Properties predicted by machine learning for materials that may not exist

When Tb2MgTiO6 (space group P1) is calculated with ML-r2SCAN with spin–orbit coupling (remark: 4f levels left out), the r2SCAN gap with the coupling is 3.79 eV.

We ran ML-r2SCAN with spin–orbit coupling on RbK2TcO4 (space group P3m1) and found that its r2SCAN gap with the coupling is 1.55 eV.